According to an ML model of a dielectric-dependent hybrid + spin-orbit coupling, a Ba0.5Pb0.5HfO3/LaScO3 heterostructure grown on LaInO3(001) (remark: this method failed a lab check) has a valence-band edge of the first layer above that of the second layer of 0.4 eV.

At the ML model of a dielectric-dependent hybrid + spin-orbit coupling level, a CaSnO3/Ba0.5Pb0.5Zr0.75Ge0.25O3 heterostructure grown on SrZr0.5Hf0.5O3(001) (remark: this method failed a lab check) shows a valence-band edge of the first layer above that of the second layer of -1.1 eV.

At the ML model of a dielectric-dependent hybrid + spin-orbit coupling level, a β-AlIn0.5Ga0.5O3/β-Al0.25In0.5Ga1.25O3 heterostructure grown on β-Al0.75Ga1.25O3(001) (remark: this method failed a lab check) shows a valence-band edge of the first layer above that of the second layer of -0.2 eV.

At the ML model of a dielectric-dependent hybrid + spin-orbit coupling level, Ba0.5Sr0.5Zr0.25Ge0.75O3/LaAl0.5Y0.5O3 on SrHf0.25Ti0.75O3(001) (remark: this method failed a lab check) shows a valence-band edge of the first layer above that of the second layer of 0.0 eV.

According to an ML model of a dielectric-dependent hybrid + spin-orbit coupling, a PbTiO3/KNbO3 heterostructure grown on BaSn0.5Ge0.5O3(001) (remark: this method failed a lab check) has a valence-band edge of the first layer above that of the second layer of 0.9 eV.

According to an ML model of a dielectric-dependent hybrid + spin-orbit coupling, an YInO3/PbSnO3 heterostructure grown on Ba0.5Pb0.5HfO3(001) (remark: this method failed a lab check) has a valence-band edge of the first layer above that of the second layer of -0.4 eV.

At the ML model of a dielectric-dependent hybrid + spin-orbit coupling level, SrSnO3/Sr0.5Pb0.5SnO3 on KNbO3(001) (remark: this method failed a lab check) shows a valence-band edge of the first layer above that of the second layer of -1.2 eV.

According to an ML model of a dielectric-dependent hybrid + spin-orbit coupling, BiGaO3/KTa0.25Nb0.75O3 on BaSn0.75Ge0.25O3(001) (remark: this method failed a lab check) has a valence-band edge of the first layer above that of the second layer of 0.6 eV.

According to an ML model of a dielectric-dependent hybrid + spin-orbit coupling, a NaSbO3/CaZr0.75Ti0.25O3 heterostructure grown on SrTiO3(001) (remark: this method failed a lab check) has a valence-band edge of the first layer above that of the second layer of -0.6 eV.

At the ML model of a dielectric-dependent hybrid + spin-orbit coupling level, a NaTaO3/Ba0.5Pb0.5TiO3 heterostructure grown on NdScO3(001) (remark: this method failed a lab check) shows a valence-band edge of the first layer above that of the second layer of -0.9 eV.

According to an ML model of a dielectric-dependent hybrid + spin-orbit coupling, β-Al0.25Ga1.75O3/β-Ga2O3 on β-Al0.25In0.25Ga1.5O3(−201) (remark: this method failed a lab check) has a valence-band edge of the first layer above that of the second layer of 0.0 eV.

According to an ML model of a dielectric-dependent hybrid + spin-orbit coupling, a LaScO3/La0.5Bi0.5Lu0.5Y0.5O3 heterostructure grown on Ba0.5Ca0.5ZrO3(001) (remark: this method failed a lab check) has a valence-band edge of the first layer above that of the second layer of -0.8 eV.

According to an ML model of a dielectric-dependent hybrid + spin-orbit coupling, a BaHf0.75Ti0.25O3/CaSnO3 heterostructure grown on PbZrO3(001) (remark: this method failed a lab check) has a valence-band edge of the first layer above that of the second layer of 0.5 eV.

At the ML model of a dielectric-dependent hybrid + spin-orbit coupling level, a LaScO3/La0.5Bi0.5ScO3 heterostructure grown on SrTiO3(001) (remark: this method failed a lab check) shows a valence-band edge of the first layer above that of the second layer of -0.9 eV.

According to an ML model of a dielectric-dependent hybrid + spin-orbit coupling, a SrGeO3/NaSbO3 heterostructure grown on PbHf0.75Sn0.25O3(001) (remark: this method failed a lab check) has a valence-band edge of the first layer above that of the second layer of 0.8 eV.

At the ML model of a dielectric-dependent hybrid + spin-orbit coupling level, a BaSnO3/BaHf0.75Ti0.25O3 heterostructure grown on NdGaO3(001) (remark: this method failed a lab check) shows a valence-band edge of the first layer above that of the second layer of -0.5 eV.